{"compound": "NaCa₂Lu₂AsS₄(31-2)", "space_group": "C2/m, No. 12", "method": "ML-r²SCAN", "ionisation energy [eV]": 4.2}
{"compound": "Rb₂ZnSiS₄(131)", "space_group": "Fddd, No. 70", "method": "ML-r²SCAN", "ionisation energy [eV]": 5.1}